formula	space group	case	method	result
Hf2MgZr3Al2Ir2	P-3m1	-	ML-r²SCAN	K 132 GPa
TaMo2Te4Sn2	P21	-	ML-r2SCAN+rVV10	average sound velocity 2.20 km/s
CsGeAsF6	#149	-	ML-r2SCAN+rVV10 shifted to the HSE06 gap	predicted absorption onset energy minus bandgap 0.115 eV
Ca8P5Br	#82	absolute temperature 300 K	ML-r²SCAN	phonon thermal diffusivity Dph 1.15 mm²/s